Learned estimates of DFT results for materials that may not exist (not first-principles results).

Crystal & Functional & Remark & Result \\
\hline
PbSnO3/LaScO3 on NdGaO3(001) & an ML model of a dielectric-dependent hybrid + spin-orbit coupling & this method failed a lab check & CBO (LaScO3 relative to PbSnO3) 2.54 eV \\
Co67Fe20Zr4B9 glass (at.%) & ML-r2SCAN meta-GGA & a learned potential made the glass & mass per unit volume 8.29 g/cm^3 \\